Predictions of a model fitted to DFT for materials that may not exist:

Q: What does ML-DFT-r2SCAN give for tetragonal ScTi2Ir3 (113) [P4/mmm, No. 123]?
A: The WF is 3.91 eV.

Task: estimate the ML-r2SCAN+U result for rhombohedral CuRu3O12 [R3c, No. 161].
Answer: estimated band gap 0.00 eV